Q: What does ML-DFT-r2SCAN give for Sb in Mo at 500 K?
A: The ΔG_seg (bulk → GB) is -1.16 eV.

Q: What does ML-r²SCAN+rVV10 with HSE06 band edges give for cubic PbTe(100) on top of cubic CdF2(111)?
A: The VBM of PbTe relative to CdF2 is 4.49 eV.

Q: What does ML-r²SCAN+rVV10 with HSE06 band edges give for monolayer PtS2 on TiC(100) (remark: this method failed a lab check)?
A: The electron barrier height is 0.72 eV.

Task: estimate the ML-r²SCAN+rVV10 result for a-Si0.8Al0.15B0.05O1.34N0.38 (remark: a learned potential made the glass).
Answer: mass density ρm 2.48 g cm⁻³

Task: estimate the ML-r²SCAN+rVV10 with HSE06 band edges result for NbSe2/PtS2 monolayer (remark: this method failed a lab check).
Answer: electron barrier height 1.40 eV

Q: What does ML-DFT-r2SCAN give for the (041) surface of Sc6RhAg5 in Cmmm?
A: The γ_surf is 1.31 J/m^2.

Task: estimate the ML model of a learned potential result for amorphous Al57Se43 oxide.
Answer: ρ_mass 3.27 g cm⁻³

Q: What does ML-DFT-r2SCAN give for a dilute solid solution of silver in fcc gold?
A: The ΔH_sol (elemental solute reference) is -0.20 eV.

Q: What does ML-r²SCAN+rVV10 with HSE06 band edges give for rhombohedral Sb2Te3(0001) on top of tetragonal SnO2(100)?
A: The VBM of Sb2Te3 relative to SnO2 is 3.39 eV.

Q: What does ML-r²SCAN+rVV10 give for Ag2ZnSnS4 in C2221 (remark: without LO-TO splitting)?
A: The top zone-centre optical mode is 359 cm-1.

Q: What does ML-r²SCAN, quasi-harmonic to first order give for GeTaN3 in R-3m?
A: The mean linear thermal expansion coefficient at 300 K from r2SCAN is 5.8 ppm/°C.

Q: What does ML-DFT-r2SCAN give for MnCo2Pt in R-3m?
A: The plasma frequency ωp is 5.09 eV.

Task: estimate the ML-DFT-r2SCAN result for Y8GaGe5 in I-4.
Answer: elastic shear modulus 38.0 GPa

Q: What does ML-r²SCAN+rVV10 give for Y6Ge2SbTe3 in C2/m?
A: The predicted Eg is 0.00 eV.

Q: What does ML-DFT-HSE06 give for ordered ZnSe0.5S0.5 (110) in I-42d (from the bulk band edges)?
A: The ionization energy is 6.48 eV.

Task: estimate the ML-DFT-r2SCAN result for SrLa2C6 (010) in P21/c.
Answer: γ_surf 0.91 J/m^2

Q: What does an ML model of a dielectric-dependent hybrid with spin–orbit coupling give for PbSnO3/Ba0.5Pb0.5TiO3 on BaTiO3(001) (remark: this method failed a lab check)?
A: The CBM of Ba0.5Pb0.5TiO3 relative to PbSnO3 is -0.23 eV.

Task: estimate the ML-r²SCAN+rVV10 result for HgZnMgTe3 in P-1.
Answer: elastic shear modulus 14.8 GPa

Q: What does ML-DFT-r2SCAN give for the (010) surface of Ca7Sn16NbO32 in Cm?
A: The ionization energy is 3.79 eV.

Q: What does ML-DFT-r2SCAN give for Y6Co2Pd in Immm?
A: The ρ(300 K) is 184 micro-ohm cm.

Task: estimate the ML-HSE06 with spin–orbit coupling result for the interface of In0.3125Al0.6875As0.6875P0.1875Sb0.125 with GaAs on a (110) InP substrate (remark: this method failed a lab check).
Answer: VBM of In0.3125Al0.6875As0.6875P0.1875Sb0.125 relative to GaAs -0.33 eV

Q: What does ML-DFT-r2SCAN give for In2Rh3Bi (113) in P4/nmm?
A: The E_vac − EF is 4.41 eV.

Q: What does ML-DFT-r2SCAN give for HfNbRh (111) in Fmmm?
A: The γ_surf is 2.25 J/m^2.

Task: estimate the ML-DFT-r2SCAN result for NiAu3 in Pmmn.
Answer: bulk modulus 160 GPa

Q: What does ML-r²SCAN with HSE06 band edges give for the Zr_Y defect in YVO4 (yttrium orthovanadate) in I41/amd (at the allowed chemical potentials that minimize its formation energy) (remark: further charges may be stable)?
A: The E_form (EF at midgap) is -0.86 eV.

Task: estimate the ML-r²SCAN+rVV10 with HSE06 band edges result for the cubic FeNi3(111)/orthorhombic Si2CN4(100) contact (remark: this method failed a lab check).
Answer: electron barrier height 3.28 eV

Task: estimate the ML-DFT-r2SCAN result for a-Nb2O5-GeO2 (molar ratio 41.8:58.2) (remark: a learned potential made the glass).
Answer: εs 13.0

Q: What does ML-r²SCAN+rVV10 give for bilayer Sn2Se5 (remark: this method failed a lab check)?
A: The separation work is 0.295 J/m^2.

Task: estimate the ML-r²SCAN+rVV10 result for K2Na2ZnP2 in C2/m.
Answer: predicted Eg 1.40 eV

Task: estimate the ML-r²SCAN+rVV10 result for K(110) on Y2SiO5(−111) (X2 oxyorthosilicate structure) (remark: this method failed a lab check).
Answer: work of interfacial separation per unit area 0.55 J/m^2

Q: What does ML-DFT-HSE06 give for O vacancy in CdAs2O6 in C2/c (remark: further charges may be stable)?
A: The acceptor ionization energy (0/-1) is 3.49 eV.

Q: What does ML-DFT-r2SCAN give for Ti2Co3Si (20-23) in P63/mmc?
A: The γ_surf is 2.64 J/m^2.